# Learned estimates of DFT results for materials that may not exist

ML-HSE06 + SOC run on In0.1875Al0.8125As/Al0.6875Ga0.3125P on AlAs(110) (remark: this method failed a lab check) finished: valence band discontinuity ΔE_v (positive if higher in In0.1875Al0.8125As) = 0.35 eV
ML-HSE06 + SOC run on AlAs0.875P0.125/Hg0.25Cd0.75S0.375Se0.625 on GaAs(001) (remark: this method failed a lab check) finished: valence band discontinuity ΔE_v (positive if higher in AlAs0.875P0.125) = 0.13 eV
ML-HSE06 + SOC run on interface of Ga0.1875In0.8125As with In0.25Al0.75As0.5625Sb0.4375 on a (001) In0.125Al0.875Sb substrate (remark: this method failed a lab check) finished: valence band discontinuity ΔE_v (positive if higher in In0.8125Ga0.1875As) = 0.02 eV
ML-HSE06 + SOC run on interface of In0.3125Al0.6875As0.875P0.125 with AlSb0.375As0.625 on a (001) InP substrate (remark: this method failed a lab check) finished: valence band discontinuity ΔE_v (positive if higher in In0.3125Al0.6875As0.875P0.125) = -0.25 eV
ML-HSE06 + SOC run on interface of InAs with In0.4375Al0.5625As0.75Sb0.25 on a (001) InP substrate (remark: this method failed a lab check) finished: valence band discontinuity ΔE_v (positive if higher in InAs) = 0.08 eV
ML-HSE06 + SOC run on Al0.5625Ga0.4375As/In0.1875Ga0.8125As0.625P0.375 on GaAs(110) (remark: this method failed a lab check) finished: valence band discontinuity ΔE_v (positive if higher in Al0.5625Ga0.4375As) = -0.19 eV
ML-HSE06 + SOC run on Al0.125Ga0.875As0.625Sb0.375/Al0.5625Ga0.4375As0.5Sb0.5 on GaAs(001) (remark: this method failed a lab check) finished: valence band discontinuity ΔE_v (positive if higher in Al0.125Ga0.875As0.625Sb0.375) = 0.10 eV
ML-HSE06 + SOC run on In0.8125Ga0.1875As0.0625P0.9375/GaAs0.0625Sb0.9375 on In0.25Al0.75As(001) (remark: this method failed a lab check) finished: valence band discontinuity ΔE_v (positive if higher in In0.8125Ga0.1875As0.0625P0.9375) = -1.29 eV
ML-HSE06 + SOC run on interface of AlP0.6875As0.3125 with Zn0.0625Mg0.9375S0.6875Te0.3125 on a (001) GaAs substrate (remark: this method failed a lab check) finished: valence band discontinuity ΔE_v (positive if higher in AlAs0.3125P0.6875) = 0.23 eV
ML-HSE06 + SOC run on interface of Zn0.375Cd0.625S0.0625Se0.9375 with AlSb0.3125P0.6875 on a (001) InP substrate (remark: this method failed a lab check) finished: valence band discontinuity ΔE_v (positive if higher in Zn0.375Cd0.625S0.0625Se0.9375) = -0.82 eV
ML-HSE06 + SOC run on interface of AlP0.125As0.875 with GaSb0.1875As0.8125 on a (110) InP substrate (remark: this method failed a lab check) finished: valence band discontinuity ΔE_v (positive if higher in AlAs0.875P0.125) = -0.73 eV
ML-HSE06 + SOC run on interface of Al0.125Ga0.875As0.625Sb0.375 with In0.5Al0.1875Ga0.3125As on a (110) InP substrate (remark: this method failed a lab check) finished: valence band discontinuity ΔE_v (positive if higher in Al0.125Ga0.875As0.625Sb0.375) = 0.41 eV
ML-HSE06 + SOC run on interface of Al0.5625Ga0.4375As0.3125Sb0.6875 with Zn0.9375Mg0.0625Se0.0625Te0.9375 on a (110) GaSb substrate (remark: this method failed a lab check) finished: valence band discontinuity ΔE_v (positive if higher in Al0.5625Ga0.4375As0.3125Sb0.6875) = 0.55 eV
ML-HSE06 + SOC run on Si/GaAs on Si(110) (remark: this method failed a lab check) finished: valence band discontinuity ΔE_v (positive if higher in Si) = -0.53 eV
ML-HSE06 + SOC run on interface of InAs with Al0.9375Ga0.0625As0.25Sb0.75 on a (001) In0.77Ga0.23P substrate (remark: this method failed a lab check) finished: valence band discontinuity ΔE_v (positive if higher in InAs) = -0.17 eV
ML-HSE06 + SOC run on interface of In0.1875Al0.125Ga0.6875As0.375P0.625 with ZnSe on a (001) Si0.75Ge0.25 substrate (remark: this method failed a lab check) finished: valence band discontinuity ΔE_v (positive if higher in In0.1875Al0.125Ga0.6875As0.375P0.625) = 0.57 eV
ML-HSE06 + SOC run on In0.875Al0.125As/In0.5625Al0.4375As on In0.8125Ga0.1875P(001) (remark: this method failed a lab check) finished: valence band discontinuity ΔE_v (positive if higher in In0.875Al0.125As) = 0.27 eV
ML-HSE06 + SOC run on interface of Al0.1875In0.8125As with Al0.6875Ga0.3125As0.9375P0.0625 on a (001) InAs substrate (remark: this method failed a lab check) finished: valence band discontinuity ΔE_v (positive if higher in In0.8125Al0.1875As) = -0.04 eV
ML-HSE06 + SOC run on In0.5Ga0.5As/Hg0.25Zn0.25Cd0.1875Mg0.3125Se on InP(001) (remark: this method failed a lab check) finished: valence band discontinuity ΔE_v (positive if higher in In0.5Ga0.5As) = 0.83 eV
ML-HSE06 + SOC run on GaAs/Al0.0625Ga0.9375As0.625Sb0.375 on InAs(001) (remark: this method failed a lab check) finished: valence band discontinuity ΔE_v (positive if higher in GaAs) = -0.10 eV
ML-HSE06 + SOC run on GaAs/Al0.875Ga0.125As0.4375P0.5625 on GaAs(110) (remark: this method failed a lab check) finished: valence band discontinuity ΔE_v (positive if higher in GaAs) = 0.69 eV
ML-HSE06 + SOC run on interface of Hg0.3125Zn0.6875Se0.375Te0.625 with MgTe0.5625S0.4375 on a (001) InP substrate (remark: this method failed a lab check) finished: valence band discontinuity ΔE_v (positive if higher in Hg0.3125Zn0.6875Se0.375Te0.625) = 0.74 eV
ML-HSE06 + SOC run on interface of CdSe with Zn0.4375Cd0.5625Se0.1875Te0.8125 on a (001) CdSe substrate (remark: this method failed a lab check) finished: valence band discontinuity ΔE_v (positive if higher in CdSe) = -0.75 eV
ML-HSE06 + SOC run on In0.375Ga0.625As0.75P0.25/GaAs on GaAs(001) (remark: this method failed a lab check) finished: valence band discontinuity ΔE_v (positive if higher in In0.375Ga0.625As0.75P0.25) = 0.02 eV
ML-HSE06 + SOC run on InAs0.5625P0.4375/In0.8125Ga0.1875P0.75Sb0.25 on AlP0.875Sb0.125(110) (remark: this method failed a lab check) finished: valence band discontinuity ΔE_v (positive if higher in InAs0.5625P0.4375) = -0.23 eV
ML-HSE06 + SOC run on interface of In0.75Ga0.25As0.6875P0.3125 with Zn0.75Cd0.25Se0.1875Te0.8125 on a (001) Al0.0625Ga0.9375Sb substrate (remark: this method failed a lab check) finished: valence band discontinuity ΔE_v (positive if higher in In0.75Ga0.25As0.6875P0.3125) = 0.18 eV
ML-HSE06 + SOC run on interface of Ga0.5Al0.5P with InP0.875As0.125 on a (001) InSb substrate (remark: this method failed a lab check) finished: valence band discontinuity ΔE_v (positive if higher in Al0.5Ga0.5P) = 0.16 eV
ML-HSE06 + SOC run on interface of InAs with Al0.875In0.125Sb on a (001) GaSb substrate (remark: this method failed a lab check) finished: valence band discontinuity ΔE_v (positive if higher in InAs) = -0.31 eV
ML-HSE06 + SOC run on interface of GaSb with Al0.5625Ga0.4375As0.25Sb0.75 on a (001) GaSb substrate (remark: this method failed a lab check) finished: valence band discontinuity ΔE_v (positive if higher in GaSb) = 0.32 eV
ML-HSE06 + SOC run on interface of In0.25Ga0.75As0.3125Sb0.6875 with Zn0.4375Cd0.3125Mg0.25S0.125Se0.875 on a (001) In0.75Al0.25As substrate (remark: this method failed a lab check) finished: valence band discontinuity ΔE_v (positive if higher in In0.25Ga0.75As0.3125Sb0.6875) = 1.61 eV
ML-HSE06 + SOC run on In0.1875Ga0.8125Sb/InAs0.3125P0.6875 on InP(110) (remark: this method failed a lab check) finished: valence band discontinuity ΔE_v (positive if higher in In0.1875Ga0.8125Sb) = 1.18 eV
ML-HSE06 + SOC run on interface of In0.125Al0.8125Ga0.0625N with Ga0.9375Al0.0625N on a (0001) HgO substrate (remark: this method failed a lab check) finished: valence band discontinuity ΔE_v (positive if higher in In0.125Al0.8125Ga0.0625N) = -0.33 eV